Values estimated by a neural network for materials that may not exist (not first-principles results)

the indium (001)–monolayer bismuth oxychloride interface was studied in ML-r²SCAN+rVV10 with HSE06 band edges (remark: this method failed a lab check), where its ΦBn equals -0.29 eV. Within ML-r²SCAN+rVV10 with HSE06 band edges, the Td-MoTe2–monolayer tungsten disulfide interface (remark: this method failed a lab check) is found to have a ΦBn of 0.95 eV. the scandium (0001)–monolayer bismuth selenide interface was studied in ML-r²SCAN+rVV10 with HSE06 band edges (remark: this method failed a lab check), where its ΦBn equals -0.56 eV. the lead (100)–monolayer bismuth oxychloride interface was studied in ML-r²SCAN+rVV10 with HSE06 band edges (remark: this method failed a lab check), where its ΦBn equals -0.30 eV. Within ML-r²SCAN+rVV10 with HSE06 band edges, the niobium (110)–monolayer molybdenum diselenide interface (remark: this method failed a lab check) is found to have a ΦBn of 0.76 eV. the nickel disilicide (111)–monolayer palladium disulfide interface was studied in ML-r²SCAN+rVV10 with HSE06 band edges (remark: this method failed a lab check), where its ΦBn equals 0.69 eV. Within ML-r²SCAN+rVV10 with HSE06 band edges, the rhodium ditelluride–monolayer tin monosulfide interface (remark: this method failed a lab check) is found to have a ΦBn of 1.53 eV. Within ML-r²SCAN+rVV10 with HSE06 band edges, the nickel disilicide (111)–monolayer tin monosulfide interface (remark: this method failed a lab check) is found to have a ΦBn of 1.02 eV. Within ML-r²SCAN+rVV10 with HSE06 band edges, monolayer SnS on Cu3Au(111) (remark: this method failed a lab check) is found to have a ΦBn of 1.00 eV. monolayer WSi2N4 on TiC(100) was studied in ML-r²SCAN+rVV10 with HSE06 band edges (remark: this method failed a lab check), where its ΦBn equals 1.39 eV. Within ML-r²SCAN+rVV10 with HSE06 band edges, the tin (101)–monolayer MoSi2N4 interface (remark: this method failed a lab check) is found to have a ΦBn of 0.44 eV. Within ML-r²SCAN+rVV10 with HSE06 band edges, the nickel monoaluminide (110)–monolayer molybdenum disulfide interface (remark: this method failed a lab check) is found to have a ΦBn of 0.61 eV. Within ML-r²SCAN+rVV10 with HSE06 band edges, the iridium ditelluride–monolayer hafnium disulfide interface (remark: this method failed a lab check) is found to have a ΦBn of 0.31 eV. Within ML-r²SCAN+rVV10 with HSE06 band edges, the ruthenium (10-11)–monolayer MoSSe (S side down) interface (remark: this method failed a lab check) is found to have a ΦBn of 0.74 eV. Within ML-r²SCAN+rVV10 with HSE06 band edges, the silver (100)–monolayer molybdenum ditelluride interface (remark: this method failed a lab check) is found to have a ΦBn of 0.47 eV. Within ML-r²SCAN+rVV10 with HSE06 band edges, the Cu3Au (111)–monolayer molybdenum ditelluride interface (remark: this method failed a lab check) is found to have a ΦBn of 0.54 eV. Within ML-r²SCAN+rVV10 with HSE06 band edges, the indium (001)–monolayer palladium diselenide interface (remark: this method failed a lab check) is found to have a ΦBn of 0.65 eV. the HfSiS–monolayer indium monoselenide interface was studied in ML-r²SCAN+rVV10 with HSE06 band edges (remark: this method failed a lab check), where its ΦBn equals 0.63 eV. Within ML-r²SCAN+rVV10 with HSE06 band edges, the platinum (110)–monolayer MoSi2N4 interface (remark: this method failed a lab check) is found to have a ΦBn of 0.45 eV. Within ML-r²SCAN+rVV10 with HSE06 band edges, the CuZn (110)–monolayer platinum disulfide interface (remark: this method failed a lab check) is found to have a ΦBn of 1.01 eV. monolayer MoS2 on TiC(100) was studied in ML-r²SCAN+rVV10 with HSE06 band edges (remark: this method failed a lab check), where its ΦBn equals 0.49 eV. monolayer antimonene on Pt3Sn(111) was studied in ML-r²SCAN+rVV10 with HSE06 band edges (remark: this method failed a lab check), where its ΦBn equals 0.82 eV. Within ML-r²SCAN+rVV10 with HSE06 band edges, the Cu3Au (111)–monolayer antimony telluride interface (remark: this method failed a lab check) is found to have a ΦBn of -0.26 eV. Within ML-r²SCAN+rVV10 with HSE06 band edges, the yttrium (0001)–monolayer MoSSe (Se side down) interface (remark: this method failed a lab check) is found to have a ΦBn of 0.63 eV.